ML estimates for real and hypothetical materials:

Q: What does ML-BEEF-vdW, on RPBE's structures give for the (10-2) surface of H24C22N3ClO2 (Pc)?
A: The N adsorption energy (BEEF-vdW) is 1.99 eV.

Task: estimate the ML model of a dielectric-dependent hybrid with spin–orbit coupling result for the junction between β-In0.5Al0.5GaO3 and β-Al1.25In0.5Ga0.25O3, (001) orientation, at the in-plane lattice constant of β-AlIn0.25Ga0.75O3 (remark: this method failed a lab check).
Answer: hole barrier from β-Al0.5In0.5GaO3 into β-Al1.25In0.5Ga0.25O3 0.35 eV